Calculated results with some random noise added

approximate hybrid DFT (HSE06) run on θ-aluminum oxide, vacancy-assisted diffusion of substitutional beryllium on aluminum sites, charge state -4 (remark: The guest and the vacancy have formal charges of one sign, so they may repel, and be kept together only by the definition) finished: E_m along [0 1 0] = 2.07 eV
approximate DFT (r2SCAN) run on rutile titania, Li_i migration, charge state +1 (remark: The lowest form's or the saddle's largest moves, in the smaller cell and then in HSE06, add up to over 0.8 Å, so HSE06's value is less sure) finished: E_m along [0 0 1] = 0.22 eV
approximate DFT (r2SCAN) run on CaF2 in Fm-3m, Si migration by the vacancy mechanism, fluorite-type, on Ca's site, paired with a vacancy of Ca, charge 0 finished: 3D migration barrier = 1.86 eV
approximate DFT (r2SCAN) run on zinc blende boron nitride, Mg_i migration, charge state +2 finished: 3D migration barrier = 1.11 eV
approximate DFT (r2SCAN) run on zircon-type hafnium orthosilicate, Al_i migration, charge state +1 finished: 3D migration barrier = 2.19 eV
approximate DFT (r2SCAN) run on bixbyite indium(III) oxide, vacancy-assisted diffusion of substitutional fluorine on oxygen sites, charge state +3 (remark: The guest and the vacancy have formal charges of one sign, so they may repel, and be kept together only by the definition) finished: 3D migration barrier = 1.6 eV
approximate hybrid DFT (HSE06) run on α-quartz germania, vacancy-assisted diffusion of substitutional carbon on oxygen sites, charge state 0, unpaired electrons: 2 finished: 3D migration barrier = 2.83 eV
approximate hybrid DFT (HSE06) run on β-gallium(III) oxide, C_i migration, charge state 0 finished: E_m along [0 1 0] = 2.18 eV
approximate hybrid DFT (HSE06) run on zinc blende boron arsenide, Al_i migration, charge state +3 finished: 3D migration barrier = 2.21 eV
approximate DFT (r2SCAN) run on bulk 2H-tungsten disulphide, Mn_i migration, charge state +2, unpaired electrons: 5 finished: migration energy for two-dimensional diffusion in the (0 0 1) plane = 0.75 eV
approximate DFT (r2SCAN) run on cadmium telluride, interstitial vanadium diffusion, charge state +2, unpaired electrons: 3 (remark: The search reached its limit of time before it had tried every likely hop, so a lower path is likelier than usual; By the program's test, r2SCAN's top is a crossing of two electronic states, and not a smooth saddle) finished: 3D migration barrier = 1.22 eV
approximate DFT (r2SCAN) run on bulk 2H-tungsten diselenide, Mo_i migration, charge state +1, unpaired electrons: 5 finished: migration energy for two-dimensional diffusion in the (0 0 1) plane = 1 eV
approximate DFT (r2SCAN) run on zinc blende ZnS, vacancy-assisted diffusion of substitutional nickel on zinc sites, charge state -2, unpaired electrons: 2 finished: 3D migration barrier = 1.66 eV
approximate hybrid DFT (HSE06) run on La2O3 in P-3m1, F migration by the vacancy mechanism, hexagonal, on O's site, paired with a vacancy of O, charge +3 (remark: The guest and the vacancy have formal charges of one sign, so they may repel, and be kept together only by the definition) finished: migration energy for two-dimensional diffusion in the (0 0 1) plane = 0.9 eV
approximate DFT (r2SCAN) run on aluminum arsenide, vacancy-assisted diffusion of substitutional nitrogen on arsenic sites, charge state +1 finished: 3D migration barrier = 2.82 eV
approximate DFT (r2SCAN) run on indium(III) phosphide, Ni_i migration, charge state +1, unpaired electrons: 1 finished: 3D migration barrier = 0.98 eV
approximate DFT (r2SCAN) run on zircon-type ZrSiO4, Co_i migration, charge state +3 (remark: At the highest saddle the closed shell isn't the lowest electronic state; If the spin changes on the way, to 4 unpaired electrons, the barrier in r2SCAN could be as low as 1.07 eV; If the spin changes on the way, to 4 unpaired electrons, the barrier in HSE06 could be as low as 0.86 eV; If the spin changes on the way, to 2 unpaired electrons, the barrier in r2SCAN in the smaller cell could be as low as 1.23 eV) finished: E_m along [0 0 1] = 2.08 eV
approximate hybrid DFT (HSE06) run on gallium(III) arsenide, interstitial vanadium diffusion, charge state +2, unpaired electrons: 3 finished: 3D migration barrier = 1.74 eV
approximate hybrid DFT (HSE06) run on ordered crystalline IGZO, W_i migration, charge state +6 (remark: In r2SCAN a form with the displaced host atom further from the guest, or the host further rearranged, lies up to 2.0 eV below the lowest compact form) finished: E_m along [0 1 0] = 1.66 eV
approximate DFT (r2SCAN) run on SiC in F-43m, Sn migration by the vacancy mechanism, 3C, on Si's site, paired with a vacancy of Si, charge +1, unpaired electrons: 1 finished: 3D migration barrier = 7.54 eV
approximate hybrid DFT (HSE06) run on GaN in P63mc, Pd migration by the interstitial mechanism, wurtzite, charge 0 finished: migration energy for two-dimensional diffusion in the (0 0 1) plane = 0.78 eV
approximate DFT (r2SCAN) run on W in Im-3m, Ta migration by the vacancy mechanism, bcc, on W's site, paired with a vacancy of W finished: 3D migration barrier = 1.69 eV
approximate DFT (r2SCAN) run on bixbyite scandia, Zn_i migration, charge state +2 finished: 3D migration barrier = 0.9 eV
approximate DFT (r2SCAN) run on germanium, He_i migration, charge state 0 finished: 3D migration barrier = 0.63 eV